Learned estimates of DFT results for possibly hypothetical materials (not simulated directly):

formula & symmetry & system & method & remark & trap depth E$_{c}$ − E$_{t}$ (0/-1) [eV] \\
\hline
MgSiAsP & Cc & As vacancy & ML-r2SCAN with HSE06 band edges & further charges may be stable & 0.67 \\
YSc$_{2}$In$_{3}$Se$_{6}$ & C2/m & P$_{Se}$ & ML-r2SCAN+rVV10 with HSE06 band edges & further charges may be stable & 0.70 \\